Estimates, from a fitted model

Table. ML-estimated energy of formation [eV atom⁻¹].
CaFGaHfO₄ = -3.31
iron tetrafluoride = -2.03
Ta₅Sn₂Cr₄SbP₂ = -0.35
Na2TiBr6 = -1.57
Rh₃Al₂ [P4₂/mnm] = -0.85
VPb₂ = 0.11
cesium dibromoiodide = -1.17
HfY6O12 = -3.86
RbGd(MoS₄)₂ [P2/c] = -1.03
SbS₀.₂₈Te₀.₇₂I = -0.22
Cu0.7Co0.3AsO5.5H4 = -1.16
BiBr₃Cl₈CrLi₅ = -1.57
Na₂RuS₄ = -0.77
EuSiCo = -0.59
Na₂Cu₂SiO₅ = -1.91
Rb₆K₂Zr₃Br₂₀ = -1.91
BiSH = -0.12
Cs₃CN₂ = -0.39
SrCaHfS₂O₈ = -2.69
Y2B5F21 = -3.49
CaCrS₄ = -1.10
tellurium dibromide = -0.32
Nd₂ScV₂Co₂ = -0.10
KZnN = -0.19